Calculated results with some random noise added

{"compound": "monoclinic HfO2", "system": "Sc on Hf's site next to interstitial F", "method": "approximate HSE06", "remark": "Sc_Hf–F_i(0) can rearrange into a lower defect; the host may rearrange around Sc_Hf–F_i(0); Sc_Hf–F_i can rearrange into a lower defect; the host may rearrange around F_i(0); F_i can rearrange into a lower defect", "binding energy in the neutral charge state [eV]": 0.96}